ML estimates:

When the Si/Ge₀.₅₃₁₂₅Si₀.₄₆₈₇₅ heterojunction, strained to Si₀.₅Ge₀.₅ (001) is calculated with ML-HSE06 + SOC (remark: this method failed a lab check), the valence band offset ΔE_v (positive if lower in Si₀.₄₆₈₇₅Ge₀.₅₃₁₂₅) is -0.3 eV.
When the Ga₀.₆₂₅Al₀.₃₇₅N/In₀.₃₁₂₅Al₀.₄₃₇₅Ga₀.₂₅N heterojunction, strained to GaN (0001) is calculated with ML-HSE06 + SOC (remark: this method failed a lab check), the valence band offset ΔE_v (positive if lower in In₀.₃₁₂₅Al₀.₄₃₇₅Ga₀.₂₅N) is -0.3 eV.
When In0.25Al0.75Sb/In0.0625Al0.9375As on InP(001) is calculated with ML-HSE06 + SOC (remark: this method failed a lab check), the valence band offset ΔE_v (positive if lower in In₀.₀₆₂₅Al₀.₉₃₇₅As) is 1.0 eV.
We ran ML-HSE06 + SOC on the Cd₀.₇₅Mg₀.₂₅S₀.₄₃₇₅Se₀.₅₆₂₅/Cd₀.₈₁₂₅Hg₀.₁₈₇₅S heterojunction, strained to InP (001) (remark: this method failed a lab check) and found that its valence band offset ΔE_v (positive if lower in Hg₀.₁₈₇₅Cd₀.₈₁₂₅S) is 0.1 eV.
We ran ML-HSE06 + SOC on GaAs/In0.0625Ga0.9375As0.875P0.125 on GaAs(001) (remark: this method failed a lab check) and found that its valence band offset ΔE_v (positive if lower in In₀.₀₆₂₅Ga₀.₉₃₇₅As₀.₈₇₅P₀.₁₂₅) is 0.0 eV.
When In0.25Al0.75P/AlAs0.25Sb0.75 on InP(001) is calculated with ML-HSE06 + SOC (remark: this method failed a lab check), the valence band offset ΔE_v (positive if lower in AlAs₀.₂₅Sb₀.₇₅) is -0.8 eV.
We ran ML-HSE06 + SOC on the Ga₀.₆₈₇₅Al₀.₃₁₂₅Sb/Cd₀.₉₃₇₅Mg₀.₀₆₂₅Se₀.₈₁₂₅Te₀.₁₈₇₅ heterojunction, strained to InP (001) (remark: this method failed a lab check) and found that its valence band offset ΔE_v (positive if lower in Cd₀.₉₃₇₅Mg₀.₀₆₂₅Se₀.₈₁₂₅Te₀.₁₈₇₅) is 1.3 eV.
When the GaSb₀.₆₈₇₅As₀.₃₁₂₅/Al₀.₉₃₇₅Ga₀.₀₆₂₅As₀.₇₅Sb₀.₂₅ heterojunction, strained to In₀.₂₅Ga₀.₇₅As (001) is calculated with ML-HSE06 + SOC (remark: this method failed a lab check), the valence band offset ΔE_v (positive if lower in Al₀.₉₃₇₅Ga₀.₀₆₂₅As₀.₇₅Sb₀.₂₅) is 0.9 eV.
When the GaSb₀.₀₆₂₅As₀.₉₃₇₅/Ga₀.₄₃₇₅In₀.₅₆₂₅As heterojunction, strained to InP (001) is calculated with ML-HSE06 + SOC (remark: this method failed a lab check), the valence band offset ΔE_v (positive if lower in In₀.₅₆₂₅Ga₀.₄₃₇₅As) is 0.2 eV.
We ran ML-HSE06 + SOC on Al0.6875Ga0.3125Sb/In0.8125Al0.1875P on InP(001) (remark: this method failed a lab check) and found that its valence band offset ΔE_v (positive if lower in In₀.₈₁₂₅Al₀.₁₈₇₅P) is 1.1 eV.
We ran ML-HSE06 + SOC on In0.5Al0.5As0.5P0.5/GaAs0.4375Sb0.5625 on InP(001) (remark: this method failed a lab check) and found that its valence band offset ΔE_v (positive if lower in GaAs₀.₄₃₇₅Sb₀.₅₆₂₅) is -0.8 eV.
We ran ML-HSE06 + SOC on the Al₀.₆₈₇₅Ga₀.₃₁₂₅As₀.₅₆₂₅P₀.₄₃₇₅/AlP heterojunction, strained to Ge (110) (remark: this method failed a lab check) and found that its valence band offset ΔE_v (positive if lower in AlP) is 0.4 eV.
When the InP₀.₆₈₇₅As₀.₃₁₂₅/In₀.₀₆₂₅Al₀.₈₁₂₅Ga₀.₁₂₅As heterojunction, strained to GaAs (001) is calculated with ML-HSE06 + SOC (remark: this method failed a lab check), the valence band offset ΔE_v (positive if lower in In₀.₀₆₂₅Al₀.₈₁₂₅Ga₀.₁₂₅As) is 0.3 eV.
We ran ML-HSE06 + SOC on the Al₀.₄₃₇₅In₀.₅₆₂₅P/Ga₀.₇₅Al₀.₂₅As heterojunction, strained to Al₀.₀₆₂₅Ga₀.₉₃₇₅P (001) (remark: this method failed a lab check) and found that its valence band offset ΔE_v (positive if lower in Al₀.₂₅Ga₀.₇₅As) is -0.6 eV.
When the GaSb/In₀.₅Al₀.₅As₀.₅Sb₀.₅ heterojunction, strained to In₀.₁₈₇₅Ga₀.₈₁₂₅Sb (001) is calculated with ML-HSE06 + SOC (remark: this method failed a lab check), the valence band offset ΔE_v (positive if lower in In₀.₅Al₀.₅As₀.₅Sb₀.₅) is 0.5 eV.
When the Ga₀.₅In₀.₅As/In₀.₁₈₇₅Al₀.₈₁₂₅As₀.₅Sb₀.₅ heterojunction, strained to GaSb (001) is calculated with ML-HSE06 + SOC (remark: this method failed a lab check), the valence band offset ΔE_v (positive if lower in In₀.₁₈₇₅Al₀.₈₁₂₅As₀.₅Sb₀.₅) is 0.1 eV.